Rough figures, taken from calculations and perturbed at random

Calculations on S on the P sublattice immediately neighbouring O at a site normally held by P in 3C-GaP with approximate HSE06 (remark: the host may rearrange around O_P–S_P(0)) yield a charge-neutral pair binding energy of 1.59 eV.
Calculations on the Mg_Zn-V_Zn pair in InGaZnO4 in P2/m (an ordered alloy) with approximate HSE06 (remark: the host may rearrange around Mg_Zn–v_Zn(+1); a lower state of Mg_Zn–v_Zn(+1) may be missing; the host may rearrange around v_Zn(+1); a lower state of v_Zn(+1) may be missing) yield a reaction energy gain for Mg_Zn(0) + v_Zn(+1) → Mg_Zn–v_Zn(+1) of 0.23 eV.
With approximate HSE06, we obtain for the Sr_Hf-Y_Hf complex in monoclinic HfO2 (remark: the host may rearrange around Sr_Hf–Y_Hf(0); the host may rearrange around Sr_Hf(0)) a neutral complex dissociation energy of -0.03 eV.
Calculations on the complex formed by substitutional vanadium on the silicon site and substitutional phosphorus on the carbon site in 4H-carborundum with approximate HSE06 yield a (2+/1+) double donor level above the valence band of 1.18 eV.
With approximate HSE06, we obtain for the F_N-O_N pair in wurtzite GaN a binding energy (positive if they attract) (F_N(0) + O_N(+1) → F_N–O_N(+1)) of 0.5 eV.
Calculations on Sn substituting for Si directly beside B at a site normally held by Si in α-quartz SiO2 with approximate HSE06 yield a charge-neutral pair binding energy of 0.15 eV.
Calculations on O at a site normally held by F immediately neighbouring O at a site normally held by F in fluorite CaF2 with approximate HSE06 yield a Fermi-level-dependent binding energy at the conduction band's bottom of -0.38 eV.
With approximate HSE06, we obtain for the nearest-neighbour configuration of substitutional Y on the Hf site and Mg at a site normally held by Hf in HfZrO4 in Pc (an ordered alloy) (remark: Mg_Hf–Y_Hf can rearrange into a lower defect) a CBM-referenced depth of ε(0/-1) of 4.93 eV.
With approximate HSE06, we obtain for the nearest-neighbour configuration of N at a site normally held by O and a single N atom replacing O in β-Ga2O3 a transition level below conduction band (0/-2) of 0.29 eV.
Calculations on a single B atom replacing Si next to Al on the Si sublattice in orthorhombic Si2N2O with approximate HSE06 yield an energy released by the reaction Al_Si(0) + B_Si(0) → Al_Si–B_Si(0) of 0.46 eV.
With approximate HSE06, we obtain for the H interstitial and Al substituting for Ti on neighbouring sites in anatase TiO2 a binding energy for all-neutral constituents of 2.88 eV.
With approximate HSE06, we obtain for Y substituting for Zr and a single Al atom replacing Si side by side in zircon, ZrSiO4 (remark: the host may rearrange around Al_Si–Y_Zr(+1)) a defect-pair binding energy for Al_Si(+1) + Y_Zr(0) → Al_Si–Y_Zr(+1) of 0.2 eV.
Calculations on migration of interstitial Ge in Sc2O3 in Ia-3 (bixbyite, charge +4) with approximate HSE06 yield a migration barrier (in all three dimensions) of 1.76 eV.
With approximate HSE06, we obtain for a complex of F at a site normally held by O and La occupying one Al site at nearest-neighbour separation in α-Al2O3 a binding energy (positive if they attract) (F_O(-1) + La_Al(0) → F_O–La_Al(-1)) of 1.43 eV.
With approximate HSE06, we obtain for the N-on-O substitution next to Al on the In sublattice in cubic In2O3 (remark: the host may rearrange around Al_In–N_O(+4)) a binding energy of the +4 complex of 0.77 eV.
Calculations on the H_i defect in the first coordination shell of a single Cl atom replacing S in bulk 2H-MoS2 with approximate HSE06 yield a transition level above valence band (+2/0) of 0.42 eV.